hexagonal MgV64Si31C32 (#187) | ML-r²SCAN | plasma energy 2.04 eV
cubic La2Nb2O7 (#227), point defect v_Nb | ML-HSE (remark: further charges may be stable) | donor level (0/+) above Ev 0.40 eV
monoclinic Dy5Si3B (#12), B diffusion via vacancies, path: the easiest | ML-r2SCAN on a learned potential's paths | migration energy 2.06 eV
palladium, dilute solid solution of osmium | ML-r²SCAN | dissolution energy from the elemental solute 0.77 eV
SrAl2Te4 (C2/c) | ML-r2SCAN and r2SCAN+rVV10 | static dielectric constant 10.4
Sb(0001)–W-terminated CuAl2-structured W2B(001) interface | ML-r2SCAN+rVV10 (remark: this method failed a lab check) | ideal work of separation (W_sep) 2.12 J m⁻²
tetragonal MgCd2ZnTe4 (#82), point defect P_Te | an ML model of the study of a defect (r2SCAN+rVV10, against HSE06's band edges) (remark: further charges may be stable) | defect formation energy (DFE) with EF at the center of the band gap, under defect-favoring growth conditions 0.55 eV
orthorhombic CsNa3P4O12·4H2O (#44) | ML-r²SCAN | me* 0.52 m_e
alpha-strontium pyrophosphate | ML-r²SCAN | enthalpy of formation -3.03 eV per atom
orthorhombic LaPt2 (010) surface (#65) | ML-RPBE | ΔE_ads(OH) at the RPBE level -1.03 eV
TaNi2TeSe bilayer | ML-r2SCAN+rVV10 (remark: this method failed a lab check) | interfacial work of separation 0.366 J m⁻²
a-Ga0.8Ti0.2O1.6/GaN | ML-r2SCAN with hybrid band edges (remark: a learned potential made the glass; this method failed a lab check) | CBO (Ga0.8Ti0.2O1.6 relative to GaN) 0.94 eV
amorphous Al53Si39Y8 oxynitride with 30% N | ML-r2SCAN with HSE06's shift (remark: a learned potential made the glass; this method failed a lab check) | estimated optical band gap (Tauc) 5.12 eV
Na2Cr7IrN2 (P3112) | ML-GGA-PBEsol | electron-phonon resistivity at 300 K 65 μΩ·cm
tetragonal NiSiSe (001) surface (#129) | ML-RPBE | ΔE_ads(OH) at the RPBE level 1.46 eV
a-BO1.09P0.27/single-layer MoS2 | ML-r2SCAN with hybrid band edges (remark: a learned potential made the glass; this method failed a lab check) | CBO (B1O1.09P0.27 relative to MoS2) 3.07 eV